Estimates, from a fitted model

# ML-estimated energy gap [eV]; ML-estimated formation enthalpy [eV per atom]; ML-estimated thermal expansion coefficient α [ppm/°C]; ML-estimated thermal conductivity [W/(cm K)]; ML-estimated highest phonon frequency [cm⁻¹]
C1 O1 Se1: 5.0 -0.38 26 0.041 2007
Na0.15Li2.85As: 1.9 -0.76 24 0.032 446
Cu1 K2 S6 Si3: 2.9 -1.0 18 0.012 589
Hg3RuI2O4: 2.1 -0.67 18 0.010 717
MgNb2S6: 1.3 -1.2 14 0.039 422
manganese sodium iron oxide (Mn$_{3}$Na$_{2}$FeO$_{8}$): 1.3 -2.0 13 0.035 673
potassium aluminum sulfide (K$_{3}$AlS$_{3}$): 3.8 -1.5 26 0.012 453
N$_{0.04}$P$_{1.96}$O$_{5}$: 6.5 -2.2 17 0.043 1509